Task: estimate the ML-DFT (r2SCAN) result for CuO4Pt (space group F-43m, no. 216).
Answer: formation energy from the elements -0.3 eV atom⁻¹

Q: What does ML-DFT (r2SCAN) give for RhK2O5 (space group R-3, no. 148)?
A: The formation energy from the elements is -1.0 eV atom⁻¹.

Q: What does ML-r²SCAN+U give for Fe3OF6 (space group P1, no. 1)?
A: The formation energy from the elements is -2.4 eV atom⁻¹.

Task: estimate the ML-HSEsol result for In17TaSb6Ga36 (space group Pm).
Answer: formation energy from the elements 0.0 eV atom⁻¹